NaSc2In5Ga2NiAu6 (Pmmn) | ML-r2SCAN | intrinsic resistivity at 300 K: 22.1 uOhm cm
Ca1 Pr1 Sn1 (I4/mmm, tetragonal) | ML-r2SCAN | intrinsic resistivity at 300 K: 95 uOhm cm
La3GaO (P4/mmm) | ML-r2SCAN | intrinsic resistivity at 300 K: 51 uOhm cm
Cu1 Mn3 Mo1 Zr1 (P6_3/mmc, hexagonal) | ML-PBEsol | intrinsic resistivity at 300 K: 128 uOhm cm
As1 Ga4 (I4/mmm, tetragonal) | ML-r2SCAN | intrinsic resistivity at 300 K: 15.6 uOhm cm
Y5AsSe4 (Immm) | ML-r2SCAN | intrinsic resistivity at 300 K: 30.6 uOhm cm
Cu1 Sn3 Ti5 (P6_3/mcm, hexagonal) | ML-PBEsol | intrinsic resistivity at 300 K: 86 uOhm cm
Al1 Be2 Co2 (I4/mmm, tetragonal) | ML-r2SCAN | intrinsic resistivity at 300 K: 6.2 uOhm cm
Fe1 O6 Rh1 Tl2 (Cmme, orthorhombic) | ML-r2SCAN | intrinsic resistivity at 300 K: 64 uOhm cm
C1 N1 Ti4 (P2_1/c, monoclinic) | ML-PBEsol | intrinsic resistivity at 300 K: 28.6 uOhm cm
Hf2 N1 Na1 S2 (P-3m1, trigonal) | ML-r2SCAN | intrinsic resistivity at 300 K: 45.1 uOhm cm
Ir3 Mg1 Rh3 Y1 (P-4, tetragonal) | ML-r2SCAN | intrinsic resistivity at 300 K: 42.9 uOhm cm
ThMn2AlGe (I4mm) | ML-PBEsol + SOC | intrinsic resistivity at 300 K: 110 uOhm cm
Sc8 Ta1 (R3m, rhombohedral) | ML-PBEsol | intrinsic resistivity at 300 K: 148 uOhm cm
C4 Mn5 V1 (C2/m, monoclinic) | ML-r2SCAN | intrinsic resistivity at 300 K: 85 uOhm cm
Al7 Mo1 N19 Sc4 Ti28 (P4/nmm, tetragonal) | ML-r2SCAN | intrinsic resistivity at 300 K: 50 uOhm cm
Y3Co2B2N3 (I4/mmm) | ML-PBEsol + SOC | intrinsic resistivity at 300 K: 30.9 uOhm cm
Bi1 Gd4 O1 (Cmcm, orthorhombic) | ML-r2SCAN | intrinsic resistivity at 300 K: 113 uOhm cm
Tc2MnIn (Fm-3m) | ML-PBEsol | intrinsic resistivity at 300 K: 58 uOhm cm
Bi4 In6 Sn2 Ti9 (P1, triclinic) | ML-PBEsol | intrinsic resistivity at 300 K: 128 uOhm cm
Ge1 Tb1 Zr1 (I4/mmm, tetragonal) | ML-r2SCAN | intrinsic resistivity at 300 K: 62 uOhm cm
C2 Hf2 N1 Zr1 (P4/nmm, tetragonal) | ML-r2SCAN | intrinsic resistivity at 300 K: 13.3 uOhm cm
Ca1 Mg3 (Ama2, orthorhombic) | ML-r2SCAN | intrinsic resistivity at 300 K: 15.4 uOhm cm
Sr18Al2Sb6N (P-4m2) | ML-PBEsol + SOC | intrinsic resistivity at 300 K: 133 uOhm cm